These calculated values have been blurred a little, so none is exact.

For reference, the approximate dielectric-dependent hybrid+SOC hole barrier from the first layer into the second for Ca0.5Pb0.5TiO3/KNbO3 on SrTiO3(001) is 1.48 eV.
For reference, the approximate r²SCAN transition level above valence band (-2/-3) for the Al–Ti complex (Al_{Zr}–Ti_{Hf}) in ordered Hf0.5Zr0.5O2 (Pc, #7, an ordered alloy) is about 4.57 eV.
The activation energy of diffusion that approximate r²SCAN assigns to vacancy-mediated Cr diffusion on the Mo sublattice in Mo (molybdenum) (Im-3m, #229, bcc) is about 4.21 eV.
For SrTiO3(100) [Pm-3m] with a BaHBr(001) [P4/nmm] overlayer, we find the approximate r2SCAN+rVV10 work of separation to be about 0.57 J/m².
System: the Al(100)/WS2 monolayer contact; functional: approximate r2SCAN+rVV10; unrelaxed work of separation: 0.74 J/m².
The approximate r2SCAN with HSE06 band edges functional places the electron barrier for FeB4 in contact with 6H-SiC(0001) (remark: this method failed its lab check) at 0.04 eV.
What does approximate r²SCAN give for the migration barrier (within the (-1 0 2) plane) of In hopping between interstitial positions in HfO2 (hafnium oxide) (P21/c, #14, monoclinic, +3 charge state)? 1.9 eV.
Property: transition level below conduction band (+3/+2); system: a S substitutional on C neighboring a vanadium substitutional on Si in 4H-silicon carbide; approximate HSE06 value: 3.10 eV.
Property: unrelaxed work of separation; system: a film of Ba3Re on a-ZrO2 (remark: a learned potential made the glass); approximate r²SCAN value: 2.52 J/m².
Entry for a film of W3Ga on a-Al2O3 (remark: a learned potential made the glass): approximate r²SCAN unrelaxed work of separation = about 1.21 J/m².
Applied to the Mg–Y complex (Mg_{Hf}–Y_{Hf}) in ordered Hf0.5Zr0.5O2 (Pc, #7, an ordered alloy) (remark: Mg_Hf–Y_Hf(-3) can rearrange into a lower defect; Mg_Hf–Y_Hf can rearrange into a lower defect), approximate HSE06 gives the transition level above valence band (-1/-3) as about 1.91 eV.
Method: approximate HSE06; property: metastable transition level above valence band (0/-1); structure: the Cl–Ge complex (Cl_{O}–Ge_{Zr}) in baddeleyite (zirconia); value: about 3.5 eV.
The value we adopt for the approximate r2SCAN with HSE06 band edges electron barrier of GdSi2 in contact with diamond(001) (remark: this method failed its lab check; 4f levels left out) is 4.8 eV.
When Al on Zr's site next to Al on Zr's site in HfZrO4 (Pc, an ordered alloy) (remark: the host may rearrange around Al_Zr–Al_Zr(0)) is treated with approximate HSE06, the binding energy (positive if they attract) (between neutral defects) is 1.57 eV.
Here the segregation energy (from the interior of GaN) for oxygen occupying the nitrogen site at the boundary between the Al0.25Ga0.75N layer and the underlying GaN(0001) (2.85×10¹⁴ per cm²) is given by approximate r²SCAN as about 0.08 eV.
Property: transition level above valence band (0/-2); system: the Hf–S complex (Hf_{Si}–S_{O}) in α-quartz silica (P3221, #154) (remark: some electrons of Hf_Si–S_O(-2) may be the host's own; the host may rearrange around Hf_Si–S_O(-2)); approximate PBE0 value: 8.0 eV.
For Ge(100) [Fd-3m]/KMgF3(100) [Pm-3m], the conduction offset (film less substrate) at the approximate r2SCAN+rVV10 with HSE06 band edges level of theory is -3.30 eV.
The approximate r²SCAN result for the energy relative to the main interface site (in place of Si, in the first atomic layer of Si) of substitutional Al on the Si site at the GaP/Si(001) interface (1.69×10¹⁴ per cm²) is about 0.0 eV.
